Q: What does ML-HSE06 with spin–orbit coupling give for In0.5Ga0.5As/GaP on InP(110) (remark: this method failed a lab check)?
A: The electron barrier from the first layer into the second is 0.2 eV.

Task: estimate the ML-HSE06 with spin–orbit coupling result for GaAs0.3125Sb0.6875/Hg0.0625Cd0.9375Se on InP(001) (remark: this method failed a lab check).
Answer: electron barrier from the first layer into the second -0.7 eV

Q: What does ML-HSE06 with spin–orbit coupling give for the aluminum arsenide/In0.4375Al0.5625As0.4375P0.5625 interface on In0.1875Ga0.8125As(001) (remark: this method failed a lab check)?
A: The electron barrier from the first layer into the second is 0.1 eV.

Q: What does ML-HSE06 with spin–orbit coupling give for the Ge0.53125Si0.46875/Ge0.25Si0.75 interface on Si(110) (remark: this method failed a lab check)?
A: The electron barrier from the first layer into the second is -0.1 eV.

Task: estimate the ML-HSE06 with spin–orbit coupling result for the Al0.9375Ga0.0625As0.3125Sb0.6875/indium arsenide interface on AlAs0.4375Sb0.5625(001) (remark: this method failed a lab check).
Answer: electron barrier from the first layer into the second -1.2 eV

Q: What does ML-HSE06 with spin–orbit coupling give for Al0.125Ga0.875N/Mg0.375Cd0.125Zn0.5O on AlN(10−10) (remark: this method failed a lab check)?
A: The electron barrier from the first layer into the second is -0.4 eV.

Task: estimate the ML-HSE06 with spin–orbit coupling result for the In0.3125Al0.4375Ga0.25N/Al0.625In0.375N interface on GaN(0001) (remark: this method failed a lab check).
Answer: electron barrier from the first layer into the second 0.0 eV

Q: What does ML-HSE06 with spin–orbit coupling give for In0.25Ga0.75As0.5625Sb0.4375/ZnS0.4375Te0.5625 on In0.125Al0.875As(001) (remark: this method failed a lab check)?
A: The electron barrier from the first layer into the second is 0.5 eV.

Q: What does ML-HSE06 with spin–orbit coupling give for GaAs/AlAs0.625Sb0.375 on AlAs0.1875P0.8125(001) (remark: this method failed a lab check)?
A: The electron barrier from the first layer into the second is -0.4 eV.

Task: estimate the ML-HSE06 with spin–orbit coupling result for In0.3125Al0.6875N/Mg0.375Cd0.0625Hg0.5625O on ZnO(10−10) (remark: this method failed a lab check).
Answer: electron barrier from the first layer into the second -0.5 eV

Q: What does ML-HSE06 with spin–orbit coupling give for the InP0.5625As0.4375/Cd0.5625Zn0.4375Se interface on InP(001) (remark: this method failed a lab check)?
A: The electron barrier from the first layer into the second is 0.1 eV.

Task: estimate the ML-HSE06 with spin–orbit coupling result for the aluminum arsenide/Al0.5Ga0.5As0.75Sb0.25 interface on InP(110) (remark: this method failed a lab check).
Answer: electron barrier from the first layer into the second 0.0 eV

Q: What does ML-HSE06 with spin–orbit coupling give for the Al0.4375In0.5625As/Ga0.75In0.25As interface on GaAs(001) (remark: this method failed a lab check)?
A: The electron barrier from the first layer into the second is -0.3 eV.

Q: What does ML-HSE06 with spin–orbit coupling give for the In0.125Ga0.875As0.6875Sb0.3125/Al0.75In0.25P interface on In0.3125Ga0.6875As(001) (remark: this method failed a lab check)?
A: The electron barrier from the first layer into the second is 0.1 eV.

Q: What does ML-HSE06 with spin–orbit coupling give for the Cd0.75Zn0.25Se/Mg0.875Cd0.125Te interface on CdTe(110) (remark: this method failed a lab check)?
A: The electron barrier from the first layer into the second is 1.7 eV.

Q: What does ML-HSE06 with spin–orbit coupling give for In0.5625Al0.4375As0.9375P0.0625/In0.625Ga0.375As on GaP(001) (remark: this method failed a lab check)?
A: The electron barrier from the first layer into the second is -0.3 eV.